Wherever a method is named below, the value is a machine-learned estimate of what it would give, not a calculation or measurement. Some random noise has been added.

The interface segregation energy (lowest-energy interface site minus semiconductor bulk site) that ML-estimated r2SCAN assigns to Ga on a host lattice site sitting between the YGe film and the Ge(001) surface (remark: an idealized interface) is -0.8 eV.
For the association energy (energy released on pairing, with all species neutral) of substitutional Li and Zr substituting for Si in adjacent positions in the silicon lattice, ML-estimated HSE06 yields 3.09 eV.
For the Nb interstitial held at a monovacancy with one B substituted in its first shell in germanium (remark: all defects neutral), the ML-estimated HSE06 interstitial-to-cluster binding energy is about 4.1 eV.
The energy of segregation (dopant at the optimal interface site minus dopant in the semiconductor) that ML-estimated r2SCAN assigns to the Mo interstitial in the interfacial region of Hf5Ga3 (relaxed from COD 1523286)/Si(001) (remark: an idealized interface) is -3.28 eV.
For Si at a site normally held by Hf paired with a single Ta interstitial at nearest-neighbour distance in HfO2 (P21/c) (remark: all defects neutral), we find the ML-estimated HSE06 pair binding energy to be 3.70 eV.
